# Estimates from a network trained on simulations for possibly hypothetical materials (not simulated directly)

ML-HSE06 + spin-orbit coupling run on InAsP (P fraction 0.75)–InGaAs (In fraction 0.5) heterointerface, coherently strained to (001)-oriented In0.125Ga0.875Sb (remark: this method failed a lab check) finished: Ev(InAs0.25P0.75) - Ev(In0.5Ga0.5As) = -0.32 eV
an ML model of the study of a defect (r²SCAN, against HSE06's band edges) run on CaF2 [No. 225], H_i defect (remark: further charges may be stable) finished: defect formation energy at mid-gap under the most favorable growth conditions = 1.92 eV
ML-r²SCAN run on PrSiI [No. 2] (remark: 4f levels left out) finished: predicted E_gap = 0.00 eV
ML-r²SCAN run on amorphous Hf56Sr40Sc4 oxide (remark: a learned potential made the glass) finished: total dielectric constant (electronic + ionic) = 15.6
ML-r²SCAN+rVV10 run on C16H15IN4O2 [P-1] finished: electron effective mass m* = 7.4 m₀
ML-r²SCAN run on CdMo in contact with amorphous ZrO2 (remark: a learned potential made the glass; this method failed a lab check) finished: effective work function (EWF) = 3.89 eV
ML-HSE06 run on ZnGaAcTe2Se2 [No. 1] finished: predicted E_gap = 1.95 eV
ML-r²SCAN+rVV10 run on Pb(SeO4)F2 [No. 14] finished: formation energy from the elements = -1.19 eV/atom
ML-r²SCAN run on amorphous Si85Ta15 oxide (remark: a learned potential made the glass) finished: formation energy E_f = -2.93 eV/atom
ML-r²SCAN+rVV10 run on Cd(10-10)/1L-GeSe finished: unrelaxed separation energy per unit area = 0.55 J/m²
ML-r²SCAN with HSE06 band edges run on Ga2SiO5 [No. 63], V_O defect, in the growth limit that most favours this defect (remark: further charges may be stable) finished: E_form (EF at midgap) = 0.35 eV
ML-r²SCAN run on CaLa2YAs4 [No. 8], neutral V_As defect, As-rich conditions finished: formation energy E_f = 0.87 eV